Calculated results with some random noise added

| compound | symmetry | case | functional | remark | result |
|---|---|---|---|---|---|
| HfO2 | Pca21 | vacancy of O next to interstitial H | approximate HSE06 | the atom fills the vacancy | complex binding energy (positive if bound) for neutral defects 2.78 eV |
| AlN | - | complex formed by a beryllium-on-aluminum substitution and the aluminum vacancy | approximate HSE06 | Be_Al–v_Al can rearrange into a lower defect; v_Al can rearrange into a lower defect | complex binding energy (positive if bound) for Be<sub>Al</sub>[1−] + V<sub>Al</sub>[0] → (Be<sub>Al</sub>-V<sub>Al</sub>)[1−] 0.14 eV |
| α-quartz SiO<sub>2</sub> | - | complex formed by an oxygen self-interstitial and an oxygen self-interstitial | approximate HSE06 | - | complex binding energy (positive if bound) for O<sub>i</sub>[1−] + O<sub>i</sub>[0] → (O<sub>i</sub>-O<sub>i</sub>)[1−] 2.06 eV |
| ordered Hf<sub>0.5</sub>Zr<sub>0.5</sub>O<sub>2</sub> | Pc, #7 | complex formed by a fluorine-on-oxygen substitution and a strontium-on-hafnium substitution, compositionally ordered alloy | approximate HSE06 | - | complex binding energy (positive if bound) for Fermi energy at mid-gap 0.74 eV |
| InGaZnO4 | P2/m | N on O's site next to a vacancy of In, an ordered alloy | approximate HSE06 | - | complex binding energy (positive if bound) for N<sub>O</sub>[0] + V<sub>In</sub>[3−] → (N<sub>O</sub>-V<sub>In</sub>)[3−] -0.55 eV |
| GaN | - | complex formed by an oxygen-on-nitrogen substitution and the nitrogen vacancy | approximate HSE06 | - | complex binding energy (positive if bound) for Fermi energy at mid-gap -0.67 eV |
| wurtzite ZnO | P63mc | Al on Zn's site next to a vacancy of Zn | approximate HSE06 | - | complex binding energy (positive if bound) for Fermi energy at the valence band edge -0.2 eV |
| Si | - | complex formed by a substitutional arsenic atom and a substitutional phosphorus atom | approximate HSE06 | - | complex binding energy (positive if bound) for neutral defects 0.4 eV |
| zircon-type HfSiO<sub>4</sub> | - | complex formed by the hafnium vacancy and hydrogen in an interstitial position | approximate HSE06 | the host may rearrange around v_Hf–H_i(+2); the host may rearrange around v_Hf(+1) | complex binding energy (positive if bound) for V<sub>Hf</sub>[1+] + H<sub>i</sub>[1+] → (V<sub>Hf</sub>-H<sub>i</sub>)[2+] 1.42 eV |
| alpha-Al2O3 | R-3c | Ca on Al's site next to Mg on Al's site | approximate HSE06 | - | complex binding energy (positive if bound) for Ca<sub>Al</sub>[0] + Mg<sub>Al</sub>[1−] → (Ca<sub>Al</sub>-Mg<sub>Al</sub>)[1−] 0.12 eV |
| m-ZrO<sub>2</sub> | - | complex formed by a niobium-on-zirconium substitution and a silicon-on-zirconium substitution | approximate HSE06 | - | complex binding energy (positive if bound) for Nb<sub>Zr</sub>[0] + Si<sub>Zr</sub>[0] → (Nb<sub>Zr</sub>-Si<sub>Zr</sub>)[0] 0.08 eV |
| diamond-cubic Ge | Fd-3m | S on Ge's site next to Sb on Ge's site | approximate HSE06 | - | complex binding energy (positive if bound) for Fermi energy at mid-gap 0.96 eV |